Machine-learning estimates, not calculations

[surrogate r2SCAN+rVV10] cubic AlSb (110) on top of cubic ZnS (110): work of separation = 0.47 J/m²